{"compound": "Hf4Pb2C3", "space_group": "P-6m2", "method": "ML-DFT (r2SCAN)", "reflectance at a wavelength of 450 nm [%]": 44.3}
{"compound": "ZnIn2Co3Pt6", "space_group": "Fm-3m", "method": "ML-DFT (r2SCAN)", "reflectance at a wavelength of 450 nm [%]": 55.1}
{"compound": "Zr4CoPd4Pb4", "space_group": "P-42m", "method": "ML-DFT (r2SCAN)", "reflectance at a wavelength of 450 nm [%]": 50.6}
{"compound": "Y5CuGa4", "space_group": "P4/mmm", "method": "ML-DFT (r2SCAN)", "reflectance at a wavelength of 450 nm [%]": 56.7}
{"compound": "Pd5Se2", "space_group": "Ibam", "method": "ML-DFT (r2SCAN)", "reflectance at a wavelength of 450 nm [%]": 46.9}
{"compound": "Mg6Sn3B6Pd", "space_group": "P4/mmm", "method": "ML-DFT (r2SCAN)", "reflectance at a wavelength of 450 nm [%]": 54.5}
{"compound": "NbV2Mo", "space_group": "P4/mmm", "method": "ML-DFT (r2SCAN)", "reflectance at a wavelength of 450 nm [%]": 57.7}
{"compound": "Ba2Ni2Ga", "space_group": "I4/m", "method": "ML-DFT (r2SCAN)", "reflectance at a wavelength of 450 nm [%]": 49.9}
{"compound": "LaHfN2", "space_group": "R-3m", "method": "ML-DFT (r2SCAN)", "reflectance at a wavelength of 450 nm [%]": 12.6}
{"compound": "Rh5CoZn4", "space_group": "P4/mmm", "method": "ML-DFT (r2SCAN)", "reflectance at a wavelength of 450 nm [%]": 55.0}
{"compound": "Os2VSi", "space_group": "Fm-3m", "method": "ML-DFT (r2SCAN)", "reflectance at a wavelength of 450 nm [%]": 56.9}
{"compound": "Nb2NiTe4S2", "space_group": "C2/m", "method": "ML-r2SCAN+rVV10", "reflectance at a wavelength of 450 nm [%]": 39.5}
{"compound": "Ca3Mg2ZrTi12Zn", "space_group": "P4/mmm", "method": "ML-DFT (r2SCAN)", "reflectance at a wavelength of 450 nm [%]": 53.0}
{"compound": "ScMnCo4Al2", "space_group": "R-3m", "method": "ML-DFT (r2SCAN)", "reflectance at a wavelength of 450 nm [%]": 51.4}
{"compound": "Ni12Bi3SbTeS3", "space_group": "R-3", "method": "ML-DFT (r2SCAN)", "reflectance at a wavelength of 450 nm [%]": 47.7}
{"compound": "MnFe22GeMo2C6", "space_group": "P-62m", "method": "ML-DFT (r2SCAN)", "reflectance at a wavelength of 450 nm [%]": 53.2}